Surrogate-model predictions

| Compound | Symmetry | System | Functional | Rate-limiting migration barrier [eV] |
|---|---|---|---|---|
| SiC | F-43m | In hopping via vacancies, 3C, on C's site, paired with a vacancy of C, charge -2 | ML-estimated r2SCAN | 5.51 |